At the ML-r2SCAN with HSE06 band edges level, a Cl-for-O substitution in BaLa2RuO7 (P2_1/c) (growth conditions giving the lowest defect formation energy) (remark: further charges may be stable) shows a defect formation energy with EF halfway between the VBM and CBM of 1.31 eV.
According to ML-r2SCAN with HSE06 band edges, a Si-for-P substitution in CaIr2P2 (P3_221) (growth conditions giving the lowest defect formation energy) (remark: further charges may be stable) has a defect formation energy with EF halfway between the VBM and CBM of 0.27 eV.
At the ML-r2SCAN+rVV10 with HSE06 band edges level, a Co-for-Li substitution in LiSbS2 (Pnma) (growth conditions giving the lowest defect formation energy) (remark: further charges may be stable) shows a defect formation energy with EF halfway between the VBM and CBM of 0.50 eV.
According to ML-r2SCAN+rVV10 with HSE06 band edges, a Br-for-S substitution in Bi2AsS2 (C2/m) (growth conditions giving the lowest defect formation energy) (remark: further charges may be stable) has a defect formation energy with EF halfway between the VBM and CBM of 0.29 eV.
According to an ML model of the study of a defect (r2SCAN, against HSE06's band edges), a C-for-Se substitution in CaBe2Se3 (Fdd2) (remark: further charges may be stable) has a defect formation energy for a midgap Fermi level, minimized over the allowed atomic chemical potentials of 3.19 eV.
At the ML model of the study of a defect (r2SCAN+rVV10, against HSE06's band edges) level, a H interstitial in antimony telluride (Sb2Te3) (C2/m) (remark: further charges may be stable) shows a defect formation energy for a midgap Fermi level, minimized over the allowed atomic chemical potentials of 1.48 eV.
At the ML-r2SCAN+rVV10 with HSE06 band edges level, a Fe-for-Ga substitution in ordered AgGaTe1.5Se0.5 (C2) (growth conditions giving the lowest defect formation energy) (remark: further charges may be stable) shows a defect formation energy with EF halfway between the VBM and CBM of 0.38 eV.
According to an ML model of the study of a defect (r2SCAN+rVV10, against HSE06's band edges), a Br interstitial in MnGa2Se2S2 (P1) (remark: further charges may be stable) has a defect formation energy for a midgap Fermi level, minimized over the allowed atomic chemical potentials of 2.38 eV.
According to ML-r2SCAN with HSE06 band edges, an O interstitial in ferroelectric orthorhombic hafnium oxide (growth conditions giving the lowest defect formation energy) (remark: further charges may be stable) has a defect formation energy with EF halfway between the VBM and CBM of 1.27 eV.
At the ML model of the study of a defect (r2SCAN, against HSE06's band edges) level, interstitial Be in Ba2AlNbO6 (R-3m) (remark: further charges may be stable) shows a defect formation energy for a midgap Fermi level, minimized over the allowed atomic chemical potentials of -0.34 eV.
At the ML-r2SCAN+rVV10 with HSE06 band edges level, an In antisite on the Mg site in LiMgInSe3 (Cm) (growth conditions giving the lowest defect formation energy) (remark: further charges may be stable) shows a defect formation energy with EF halfway between the VBM and CBM of -0.34 eV.
At the ML-r2SCAN+rVV10 with HSE06 band edges level, a vacancy on the S sublattice in Ag2Cr3TaS8 (Pmna) (growth conditions giving the lowest defect formation energy) (remark: further charges may be stable) shows a defect formation energy with EF halfway between the VBM and CBM of 1.41 eV.
At the ML model of the study of a defect (r2SCAN+rVV10, against HSE06's band edges) level, interstitial H in InP (P63mc) (remark: further charges may be stable) shows a defect formation energy for a midgap Fermi level, minimized over the allowed atomic chemical potentials of 1.73 eV.
At the ML-r2SCAN+rVV10 with HSE06 band edges level, a Zr-for-Sn substitution in CdPdSn2O6 (Cmmm) (growth conditions giving the lowest defect formation energy) (remark: further charges may be stable) shows a defect formation energy with EF halfway between the VBM and CBM of 0.16 eV.
According to ML-r2SCAN with HSE06 band edges, a vacancy on the Te sublattice in Y2Na2O2TeSe (P-1) (growth conditions giving the lowest defect formation energy) (remark: further charges may be stable) has a defect formation energy with EF halfway between the VBM and CBM of 0.37 eV.
At the ML-r2SCAN with HSE06 band edges level, P vacancy in BeZnP4 (P43) (in the growth that favours it most) (remark: further charges may be stable) shows a defect formation energy with EF halfway between the VBM and CBM of 2.41 eV.
According to ML-r2SCAN with HSE06 band edges, a vacancy on the O sublattice in CaCdFeGaO5 (Cm) (growth conditions giving the lowest defect formation energy) (remark: further charges may be stable) has a defect formation energy with EF halfway between the VBM and CBM of 0.30 eV.
According to ML-r2SCAN with HSE06 band edges, a C-for-As substitution in BeSiAs2 (I-42d) (growth conditions giving the lowest defect formation energy) (remark: further charges may be stable) has a defect formation energy with EF halfway between the VBM and CBM of 1.60 eV.
According to ML-r2SCAN with HSE06 band edges, a S antisite on the In site in Ag2InBS4 (I-4) (growth conditions giving the lowest defect formation energy) (remark: further charges may be stable) has a defect formation energy with EF halfway between the VBM and CBM of 1.75 eV.
According to ML-r2SCAN+rVV10 with HSE06 band edges, an As-for-Se substitution in In6Se7 (P2_1/m) (growth conditions giving the lowest defect formation energy) (remark: further charges may be stable) has a defect formation energy with EF halfway between the VBM and CBM of 0.40 eV.
At the ML model of the study of a defect (r2SCAN+rVV10, against HSE06's band edges, with one trapped carrier's self-interaction removed) level, Ge on Al's site in AlSbO4 (P-421m) (remark: further charges may be stable) shows a defect formation energy for a midgap Fermi level, minimized over the allowed atomic chemical potentials of -0.38 eV.
According to an ML model of the study of a defect (r2SCAN, against HSE06's band edges, with one trapped carrier's self-interaction removed), La on Sn's site in SnO2 (P42/mnm) (remark: further charges may be stable) has a defect formation energy for a midgap Fermi level, minimized over the allowed atomic chemical potentials of 3.46 eV.
At the ML model of the study of a defect (r2SCAN+rVV10, against HSE06's band edges) level, a vacancy on the O sublattice in InAlO3 (Pnma) (remark: further charges may be stable) shows a defect formation energy for a midgap Fermi level, minimized over the allowed atomic chemical potentials of 0.39 eV.
At the ML-r2SCAN with HSE06 band edges level, interstitial Ga in Ba3Ga2N4 (C2/c) (in the growth that favours it most) (remark: further charges may be stable) shows a defect formation energy with EF halfway between the VBM and CBM of 3.03 eV.
At the ML model of the study of a defect (r2SCAN+rVV10, against HSE06's band edges, with one trapped carrier's self-interaction removed) level, a H-for-Te substitution in ordered Mg0.2Cd0.8Te (I-4m2) (remark: further charges may be stable) shows a defect formation energy for a midgap Fermi level, minimized over the allowed atomic chemical potentials of 1.96 eV.
At the ML model of the study of a defect (r2SCAN+rVV10, against HSE06's band edges) level, a Mn interstitial in arsenic trioxide (As2O3) (P2_1) (remark: further charges may be stable) shows a defect formation energy for a midgap Fermi level, minimized over the allowed atomic chemical potentials of 2.87 eV.
At the ML-r2SCAN with HSE06 band edges level, a Cl-for-O substitution in In3PO4 (P6_3) (growth conditions giving the lowest defect formation energy) (remark: further charges may be stable) shows a defect formation energy with EF halfway between the VBM and CBM of 1.90 eV.
At the ML-r2SCAN with HSE06 band edges level, a Pr-for-As substitution in monoclinic zinc diarsenide (growth conditions giving the lowest defect formation energy) (remark: further charges may be stable) shows a defect formation energy with EF halfway between the VBM and CBM of 2.88 eV.
At the ML-r2SCAN+rVV10 with HSE06 band edges level, a Ga antisite on the Rb site in RbTlGa2Cl8 (R-3) (growth conditions giving the lowest defect formation energy) (remark: further charges may be stable) shows a defect formation energy with EF halfway between the VBM and CBM of 1.68 eV.
At the ML model of the study of a defect (r2SCAN, against HSE06's band edges) level, Pb on Y's site in CdY2Ta2O9 (Cmc21) (remark: further charges may be stable) shows a defect formation energy for a midgap Fermi level, minimized over the allowed atomic chemical potentials of 0.47 eV.
At the ML-r2SCAN with HSE06 band edges level, a Mn interstitial in BaZn2Hf2O7 (R3m) (growth conditions giving the lowest defect formation energy) (remark: further charges may be stable) shows a defect formation energy with EF halfway between the VBM and CBM of 1.42 eV.
According to ML-r2SCAN with HSE06 band edges, As on Se's site in Mg2Al4HgTe4C2Se (P-1) (in the growth that favours it most) (remark: further charges may be stable) has a defect formation energy with EF halfway between the VBM and CBM of 0.58 eV.